Machine-learning estimates, not calculations

## WS2(0001) (P63/mmc) on InAs(110) (F-43m)
ML-predicted r²SCAN+rVV10 results
work of separation: 0.26 J m-2

## La(001) on C-ended W2C(110) (ζ-Fe2N structure)
ML-predicted r²SCAN+rVV10 results
remark: this method has passed no lab check, and failed one on pairs that react
work of separation: 3.21 J m-2

## ScGe2(010) (Cmcm) on Co2Si(001) (Pnma)
ML-predicted r²SCAN+rVV10 results
work of separation: 3.73 J m-2

## Sc2S3(001) (Fddd) on K3OI(110) (Pm-3m)
ML-predicted r²SCAN+rVV10 results
work of separation: 1.08 J m-2

## Lu(10-11) (P63/mmc) on Ta2N(10-10) (P-31m)
ML-predicted r²SCAN+rVV10 results
work of separation: 3.95 J m-2

## ZrO2(110) (polar orthorhombic hafnia structure) with a Ca(111) overlayer
ML-predicted r²SCAN+rVV10 results
remark: this method failed a lab check: a work of adhesion's change between two substrates
work of separation: 1.65 J m-2

## Ag(110) (Fm-3m) on ZnGa2Te4(100) (I-4)
ML-predicted r²SCAN+rVV10 results
remark: this method failed a lab check: work of separation
work of separation: 0.91 J m-2

## Fm-3m Al(100) on Im-3m Mo(111)
ML-predicted r²SCAN+rVV10 results
work of separation: 4.26 J m-2

## C2/m TaTe2(20-1) on R-3m AgScO2(0001)
ML-predicted r²SCAN+rVV10 results
remark: this method failed a lab check: work of separation
work of separation: 1.08 J m-2

## Zr5Al3C(10-10) (P63/mcm) on Sr2Ta2O7(010) (Cmcm)
ML-predicted r²SCAN+rVV10 results
remark: this method failed a lab check: work of separation
work of separation: 1.1 J m-2

## Y2Si2O7(110) (C2/m) on YOF(01-12) (R-3m)
ML-predicted r²SCAN+rVV10 results
work of separation: 1.59 J m-2

## Pm-3m Na3OCl(100) on C2/m Al2O3(100)
ML-predicted r²SCAN+rVV10 results
work of separation: 0.74 J m-2

## Ni3C(01-12) (R-3c) on V3B4(001) (Immm)
ML-predicted r²SCAN+rVV10 results
work of separation: 5.05 J m-2

## Co(100) (Fm-3m) on FeSe2(010) (Pnnm)
ML-predicted r²SCAN+rVV10 results
remark: this method failed a lab check: work of separation
work of separation: 2.18 J m-2

## TaRu(110) (P4/mmm) on YNi2(111) (Fd-3m)
ML-predicted r²SCAN+rVV10 results
work of separation: 3.84 J m-2

## P6322 Ni3N(0001) on P21 Te2O5(100)
ML-predicted r²SCAN+rVV10 results
remark: this method failed a lab check: work of separation
work of separation: 2.69 J m-2